Properties predicted by machine learning (not simulated directly)

Calculations on the (30-31) surface of hexagonal Ir3CaB2 (P6/mmm, hexagonal) with ML-r2SCAN yield an electron work function of 4.11 eV.
With an ML model of a dielectric-dependent hybrid + SOC, we obtain for KSbO3/SrTiO3 on KTaO3(001) (remark: this method failed a lab check) a barrier height for electrons going from KSbO3 to SrTiO3 of 2.68 eV.
Calculations on a missing Ag atom in orthorhombic PbAg2SiSe2S2 (Fmm2, orthorhombic) with ML-HSE06 (remark: further charges may be stable) yield a (0/-1) defect level above the top of the valence band of 0.02 eV.
With ML-r2SCAN, we obtain for Pr3AlMo2O12 (Ibam) an effective mass of electrons of 4.8 mₑ.
With ML-r2SCAN, we obtain for CaMg3CuF10 (C2/m) a ΔHf of -3.46 eV/atom.
With ML-r²SCAN+rVV10, we obtain for tetragonal CuTa (P4/mmm, tetragonal) a ΔHf of 0.09 eV/atom.
With ML-r2SCAN, we obtain for a neutral missing N atom in monoclinic Hf3MgCeN6 (P21/m, monoclinic) (N-rich) a formation energy E_f of 1.50 eV.
Calculations on Sr dissolved in Ir at 450 K with ML-r2SCAN yield a grain boundary segregation free energy of -2.29 eV.
With ML-r2SCAN, we obtain for the (01-12) surface of rhombohedral Nb8In7KF48 (R-3, rhombohedral) a γ_surf of 0.08 J m⁻².
Calculations on FeAlF5 (Cmcm) (at 300 K) with ML-r²SCAN+U yield an isotopically pure κph of 4.7 W/m·K.
With ML-r2SCAN, we obtain for orthorhombic MgGd2O4 (Pmm2, orthorhombic) a predicted Eg of 3.46 eV.
Calculations on Pb and Nb on each other's sites in Nb9Cu6Pb6O (Immm) (charge: 0) with ML-r²SCAN+U yield a defect formation energy E_form of a closely spaced antisite pair of 1.93 eV.